ML-hybrid DFT (HSE06) gives the (10-2) surface of (NH4)3CsSn4Cl12 in P1 (from the bulk band edges) an E_vac − E_VBM of 5.90 eV.

ML-hybrid DFT (HSE06) predicts that a (001)-oriented surface of K₂WO₄ in Pnma, #62 (from the bulk band edges) has an E_vac − E_VBM of 7.08 eV.

ML-hybrid DFT (HSE06) predicts that a (011̄2)-oriented surface of Mg₄CdTe₅ in R3m, #160 (from the bulk band edges) has an E_vac − E_VBM of 6.13 eV.

ML-r2SCAN+U predicts that a (012)-oriented surface of SrLaFeSnO₆ in Pc, #7 (from the bulk band edges) has an E_vac − E_VBM of 5.92 eV.

ML-hybrid DFT (HSE06) gives the (110) surface of Ba3Ra2Sc10O20 in I-42d (from the bulk band edges) an E_vac − E_VBM of 5.48 eV.

ML-hybrid DFT (HSE06) gives the (21-34) surface of Sn(CO3)2 in R-3 (from the bulk band edges) an E_vac − E_VBM of 9.79 eV.

ML-DFT (r2SCAN) predicts that a (001)-oriented surface of Ca₃Al₂O₆ in I4/mmm, #139 (from the bulk band edges) has an E_vac − E_VBM of 4.43 eV.

ML-hybrid DFT (HSE06) gives a (010)-oriented surface of AsO in Imm2, #44 (from the bulk band edges) an E_vac − E_VBM of 5.84 eV.

ML-DFT (r2SCAN) gives a (101)-oriented surface of K₂NaH₈PdRh in P1̄, #2 (from the bulk band edges) an E_vac − E_VBM of 3.91 eV.

ML-hybrid DFT (HSE06) gives the (0001) surface of KAgSeF6 in P312 (from the bulk band edges) an E_vac − E_VBM of 6.45 eV.

ML-hybrid DFT (HSE06) gives a (100)-oriented surface of Ca₃Si₂P₄ in P2₁/c, #14 (from the bulk band edges) an E_vac − E_VBM of 4.32 eV.

ML-DFT (r2SCAN) gives a (001)-oriented surface of Ga₄TiO₈ in C2/m, #12 (from the bulk band edges) an E_vac − E_VBM of 8.52 eV.

ML-r2SCAN+rVV10 predicts that a (100)-oriented surface of Rb₂Ac₂PaS₆ in C2/m, #12 (from the bulk band edges) has an E_vac − E_VBM of 2.43 eV.

ML-DFT (r2SCAN) predicts that the (11-2) surface of SrCO3 in Cm (from the bulk band edges) has an E_vac − E_VBM of 5.88 eV.

ML-DFT (r2SCAN) predicts that a (011̄)-oriented surface of Na₂S₂O₇ in P1̄, #2 (from the bulk band edges) has an E_vac − E_VBM of 8.02 eV.

ML-hybrid DFT (HSE06) predicts that a (101̄)-oriented surface of PuGeF₇ in P2₁, #4 (from the bulk band edges) has an E_vac − E_VBM of 8.38 eV.

ML-hybrid DFT (HSE06) gives a (102̄)-oriented surface of CsBSe₆H₃F₅ in P2₁, #4 (from the bulk band edges) an E_vac − E_VBM of 5.98 eV.

ML-hybrid DFT (HSE06) predicts that a (110)-oriented surface of SiO₂ in Fd3̄m, #227 (from the bulk band edges) has an E_vac − E_VBM of 11.13 eV.

ML-DFT (r2SCAN) gives the (110) surface of Cs2TiF6 in Fm-3m (from the bulk band edges) an E_vac − E_VBM of 9.04 eV.

ML-hybrid DFT (HSE06) gives a (311̄)-oriented surface of Sr₂PtIrO₆ in C2/m, #12 (from the bulk band edges) an E_vac − E_VBM of 5.64 eV.

ML-hybrid DFT (HSE06) gives a (100)-oriented surface of Sr₂FeO₃Br in P4/nmm, #129 (from the bulk band edges) an E_vac − E_VBM of 5.31 eV.

ML-DFT (r2SCAN) gives the (001) surface of SiS2 in P21/c (from the bulk band edges) an E_vac − E_VBM of 6.87 eV.

ML-hybrid DFT (HSE06) gives a (0001)-oriented surface of Ba₂InRuO₆ in P3̄m1, #164 (from the bulk band edges) an E_vac − E_VBM of 5.55 eV.

ML-DFT (r2SCAN) gives a (021)-oriented surface of Mg₁₄CoMnO₁₆ in Pmmm, #47 (from the bulk band edges) an E_vac − E_VBM of 3.52 eV.

ML-hybrid DFT (HSE06) gives a (101̄2)-oriented surface of ScHf(CN₂)₂N in P6₃/mmc, #194 (from the bulk band edges) an E_vac − E_VBM of 6.58 eV.

ML-r2SCAN+rVV10 gives the (111) surface of KAgO in I4/mmm (from the bulk band edges) an E_vac − E_VBM of 3.63 eV.

ML-DFT (r2SCAN) predicts that a (001)-oriented surface of NOBr in Pnma, #62 (from the bulk band edges) has an E_vac − E_VBM of 6.71 eV.

ML-hybrid DFT (HSE06) predicts that a (100)-oriented surface of AgVO₂(SeO₃) in Pbcm, #57 (from the bulk band edges) has an E_vac − E_VBM of 6.87 eV.

ML-hybrid DFT (HSE06) predicts that the (110) surface of Pr2Be2SiO7 in P-421m (from the bulk band edges) (remark: 4f levels left out) has an E_vac − E_VBM of 6.88 eV.

ML-hybrid DFT (HSE06) predicts that a (001)-oriented surface of AgIn₃P₂S₂ in P4̄m2, #115 (from the bulk band edges) has an E_vac − E_VBM of 5.84 eV.

ML-r2SCAN+rVV10 gives a (100)-oriented surface of Ga₇InSb₈ in F4̄3m, #216 (from the bulk band edges) an E_vac − E_VBM of 4.45 eV.

ML-hybrid DFT (HSE06) predicts that a (112̄0)-oriented surface of chlormanganokalite (K₄MnCl₆) (from the bulk band edges) has an E_vac − E_VBM of 5.91 eV.